NpCs3Cl6 in C2/m, no. 12 / ML-G0W0 with spin-orbit coupling / estimated band gap 4.7 eV
ZnSr5O6 in C2/m, no. 12 / ML-hybrid DFT (HSE06) / high-frequency dielectric constant 3.6
C11H20Cl3GaN2 in P-1, no. 2 / ML-r2SCAN+rVV10 / hole effective mass mp* 10 m_0
Fe2Zn7Zr6B7 in I41/amd, no. 141 / ML-DFT (r2SCAN) / K0 155 GPa
BTiTaO6 in C2, no. 5 / ML-DFT (r2SCAN) / hole effective mass mp* 2.5 m_0
monolayer h-BN on IrTe2 / ML-r2SCAN+rVV10 with HSE06 band edges (remark: this method failed a lab check) / electron injection barrier 3.8 eV
Mg2TeO5 in C2/c, no. 15 / ML-DFT (r2SCAN) / static dielectric constant κ 10
HfPbO4 in P2/c, no. 13 / ML-r2SCAN+rVV10 / formation energy -2.4 eV per atom
Ag4Cu6Mg5Te10 in I-4, no. 82 / ML-DD-r2SCANH with spin-orbit coupling / estimated band gap 1.5 eV
SnAg2CSe4 in Ibam, no. 72 / ML-r2SCAN, from the Fermi surface / directionally averaged Drude plasma energy 1.2 eV
amorphous Ni44Ti32Nb13Zr11 / ML-DFT (r2SCAN) (remark: a learned potential made the glass) / mass density 7.1 g/cc
calcium arsenide in R-3m, no. 166 / ML-DFT (r2SCAN) (remark: without LO-TO splitting) / highest Γ-point phonon frequency 222 cm⁻¹
Co4MgSrP4 in P4/mmm, no. 123 / ML-r2SCAN+rVV10 / shear modulus 66 GPa
Ga4Rh2CoY in R-3m, no. 166 / ML-DFT (r2SCAN) / formation energy -0.6 eV per atom
WY2Zr2Ca5N10 in Pmma, no. 51 / ML-r2SCAN+rVV10 / estimated band gap 0.7 eV
RaNaMn2PdO6 in P21212 / ML-r2SCAN+U / effective mass of electrons 4 m_0